## K2Ag2Y4Nb2O13 (C2/c, #15)
ML-DFT (r2SCAN) results
c-axis hole mass m_h,c: 5.4 m0

## Ba2SrCrN4 (Pmmn)
ML-DFT (r2SCAN) results
c-axis hole mass m_h,c: 4.0 m0